Machine-learning estimates, not calculations

Calculations on I4/mmm TiAl3(112) on P63/mmc Mg(0001) with ML-r2SCAN+rVV10 yield a work of interfacial separation of 1.8 J/m^2.

With ML-r2SCAN+rVV10, we obtain for the AuSn(10-11)/SnF4(001) interface (remark: this method failed a lab check: work of separation) a work of interfacial separation of 0.4 J/m^2.

With ML-r2SCAN+rVV10, we obtain for Ce(111) on Ta2B(101) (CuAl2 structure) (remark: this method has passed no lab check, and failed one on pairs that react) a work of separation (WoS) of 3.6 J/m^2.

With ML-r2SCAN+rVV10, we obtain for the KCuO2(110)/Ba4Ta2O9(0001) interface a work of interfacial separation of 0.9 J/m^2.

With ML-r2SCAN+rVV10, we obtain for Pm-3m PrMg(100) on P63/mmc Tb(10-10) a work of interfacial separation of 2.5 J/m^2.

With ML-r2SCAN+rVV10, we obtain for the AlAs(110)/CaF2(110) interface a work of interfacial separation of 1.2 J/m^2.

Calculations on Tl(0001)/ZnTiO3(10−14) with ML-r2SCAN+rVV10 (remark: this method failed a lab check: a work of adhesion's change between two substrates) yield a work of separation (WoS) of 0.6 J/m^2.

Calculations on the 6H SiC(0001)A/HfS2(0001) interface with ML-r2SCAN+rVV10 yield a work of interfacial separation of 0.7 J/m^2.

Calculations on Fm-3m NiSi2(111) on P41212 TeO2(110) with ML-r2SCAN+rVV10 (remark: this method failed a lab check: work of separation) yield a work of interfacial separation of 1.6 J/m^2.

Calculations on the Rh2P(110)/Ta2Se(001) interface with ML-r2SCAN+rVV10 yield a work of interfacial separation of 0.9 J/m^2.

Calculations on the ScPt3(111)/Pt3Si(110) interface with ML-r2SCAN+rVV10 yield a work of interfacial separation of 4 J/m^2.

With ML-r2SCAN+rVV10, we obtain for the TiIr3(100)/InAs(100) interface (remark: this method failed a lab check: work of separation) a work of interfacial separation of 3.3 J/m^2.